ML-r2SCAN+rVV10 gives Pr2Pd2Ni [C2/c] (remark: 4f levels left out) a predicted band gap of 0.0 eV.